Output of a DFT surrogate for real and hypothetical materials:

crystal & space group & functional & resistivity ρ at 300 K [μΩ cm] \\
\hline
YAl4 & I4/mmm & ML-r²SCAN & 22.5 \\
V8In3N4 & P1 & ML-r²SCAN & 97 \\